Learned estimates of DFT results for known or invented materials

Formula, Symmetry, Functional, Optical polarizability [Å³ per formula unit]
KLaF4, "Cmmm, no. 65", ML-hybrid DFT (HSE06), 6.9